Estimates, from a fitted model

For each compound: ML-estimated bandgap [electron-volts]; ML-estimated formation enthalpy per atom [eV/atom]; ML-estimated bulk modulus [gigapascals]; ML-estimated T_m [K]; ML-estimated high-frequency dielectric constant
C2/c Na2CoI4O14 2.77, -0.69, 34, 706, 3.5
Lu1.5Yb0.5Si2O7 4.28, -3.55, 160, 2188, 2.9
YSbSe2O 0.90, -1.73, 60, 1313, 15
La6Zr2Se8O5 1.29, -2.81, 73, 1926, 7.1
Cu3P1.5As0.5O8 2.77, -1.63, 69, 1212, 3.4
zinc manganese gallium selenide (Zn0.21Mn0.79Ga2Se4) 2.50, -0.79, 44, 1265, 6.5
LaS0.8Te0.2F 2.45, -3.34, 90, 1850, 5.2
SnTe6Mo3 0.26, -0.33, 50, 1328, 18
CAsI 2.86, 0.70, 10, 486, 4.7
TmCu3Te2.7O0.3 0.46, -0.73, 58, 1313, 11
zinc nickel oxide (Zn0.133Ni0.867O) 3.82, -1.32, 190, 1971, 4.9
cesium cadmium niobium selenide (Cs2CdNb2Se11) 1.45, -0.78, 19, 1014, 6.3
Mg3K9AsP4 1.37, -0.59, 21, 1012, 4.9
CaB1.8P4.2 1.47, -0.56, 73, 1334, 9
Na0.8K0.2AsSe2 1.92, -0.61, 19, 691, 6.4
Co0.95Fe0.05As2O4 2.68, -1.38, 49, 970, 3.8